Machine-learning estimates, not calculations

formula  case  method  result
baddeleyite-type HfO2  Cd_Hf-Zr_Hf pair  ML-HSE06  stabilization energy of the pair in Cd_Hf(0) + Zr_Hf(0) → Cd_Hf–Zr_Hf(0) 0.07 eV
4H-SiC  C on Si's site next to interstitial Cu  surrogate HSE06  complex binding energy, C_Si(0) + Cu_i(-1) → C_Si–Cu_i(-1) 1.47 eV
θ-Al2O3  interstitial As atom carrying total charge +3  ML-predicted HSE06  migration barrier 1.14 eV